Machine-learning estimates, not calculations

| compound | theory | remark | work of separation [J/m²] |
|---|---|---|---|
| P6/mmm YGa2 (11-20) on Pnma Pt3Ge2 (001) | ML-predicted r2SCAN+rVV10 | - | 2.36 |
| P21/c SrBiO3 (010) on F-43m SiC (110) | ML-predicted r2SCAN+rVV10 | - | 2.85 |
| Pnma Ru2Si (010) on P-3m1 Hf2N2S (01-11) | ML-predicted r2SCAN+rVV10 | this method failed a lab check: work of separation | 2.04 |
| Fm-3m HoTe(100) on Pm-3m Ti3AlN(100) | ML-predicted r2SCAN+rVV10 | - | 2.1 |
| Fm-3m ThGe (100) on Pn-3m Cu2O (111) | ML-predicted r2SCAN+rVV10 | this method failed a lab check: work of separation | 2.12 |
| Pnma SrGd2O4 (100) on R-3 CrGeTe3 (0001) | ML-predicted r2SCAN+rVV10 | - | 0.42 |
| Fm-3m RbBr (100) on P4/nmm BaHI (001) | ML-predicted r2SCAN+rVV10 | - | 0.23 |
| CoAl(110) on RuO2(100) (rutile structure) | ML-predicted r2SCAN+rVV10 | this method has passed no lab check, and failed one on pairs that react | 3.17 |
| Pm-3m ScRh3 (111) on R-3m PdCoO2 (0001) | ML-predicted r2SCAN+rVV10 | - | 4.96 |
| Fm-3m Co (111) on P3121 AlPO4 (0001) | ML-predicted r2SCAN+rVV10 | this method failed a lab check: work of separation | 1.48 |
| P213 CoSi (110) on Fd-3m La2Zr2O7 (110) | ML-predicted r2SCAN+rVV10 | this method failed a lab check: work of separation | 1.06 |
| R-3m Bi4Se3 (0001) on I41/amd Sn (100) | ML-predicted r2SCAN+rVV10 | - | 0.5 |
| I4/mcm Co2B (110) on I4/mcm TiSb2 (101) | ML-predicted r2SCAN+rVV10 | - | 3.52 |
| P6/mmm NdGa2 (0001) on P-3m1 PdTe2 (0001) | ML-predicted r2SCAN+rVV10 | - | 2.59 |
| Fd-3m Fe3O4(100) on P63/mmc AuSn(10-10) | ML-predicted r2SCAN+rVV10 | - | 1.16 |
| P4/nmm Ta2Se (001) on Cmcm ScGe2 (021) | ML-predicted r2SCAN+rVV10 | - | 0.48 |
| Pnma Ru2Si (010) on Fm-3m Rb2TeCl6 (110) | ML-predicted r2SCAN+rVV10 | this method failed a lab check: work of separation | 0.78 |
| P-1 Nb2Se9 (010) on R-3 CaSnO3 (01-12) | ML-predicted r2SCAN+rVV10 | - | 0.81 |
| P42/n Hf3Ge (110) on Pm-3m Cu3Au (110) | ML-predicted r2SCAN+rVV10 | - | 4.08 |
| I4/mmm HfH2 (101) on Pm-3m TmAu (100) | ML-predicted r2SCAN+rVV10 | - | 2.23 |
| P-6m2 WC (10-11) on I4/mmm Pt2Si (112) | ML-predicted r2SCAN+rVV10 | - | 3.61 |
| P4/mmm NbIr (101) on Cmcm TaB (010) | ML-predicted r2SCAN+rVV10 | - | 5.21 |
| Cmce CoGe2 (201) on P21/c Bi2O3 (10-1) | ML-predicted r2SCAN+rVV10 | this method failed a lab check: work of separation | 0.5 |
| Pm-3m LaB6 (111) on P63/mmc Mo2GaC (0001) | ML-predicted r2SCAN+rVV10 | - | 4.02 |